compound	space group	system	method	remark	result
AlP1−xSbx (x = 0.8125)/Al0.5625Ga0.4375As0.8125P0.1875 interface grown on In0.0625Al0.9375As(001)	-	-	ML-HSE06 with spin–orbit coupling	this method failed a lab check	conduction-band offset (Al0.5625Ga0.4375As0.8125P0.1875 minus AlP0.1875Sb0.8125) 0.2 eV
Ta6SnBiO19	P6_3/mcm	(0001) face	ML-RPBE	-	*CO adsorption energy ΔE from RPBE -0.4 eV
Ge0.77B0.23O1.885 glass	-	-	ML-r²SCAN with HSE06's shift	a learned potential made the glass; this method failed a lab check	estimated Tauc gap 5.3 eV
Y3Al2Si27Ag4	C2/m	-	ML-r²SCAN	-	ħω_p 2.1 eV
Zr2SbAsH2	Pm-3m	-	ML-r²SCAN	-	formation energy from the elements -0.6 eV per atom
CrNi6Ir	I4/mmm	(001) face	an ML model of the study of adsorption in HSE06+D4 (starting from r²SCAN's structures)	-	HSE06+D4 adsorption energy of sulfur -2.7 eV
Pd6CuAs2	P-62m	-	ML-r²SCAN	-	formation energy from the elements -0.3 eV per atom
sodium pyrosilicate (Na6Si2O7)	C2/c	temperature: 300	ML-r²SCAN	-	average LTC at room temperature excluding isotope scattering, from r2SCAN Boltzmann transport calculations 2.1 W/m-K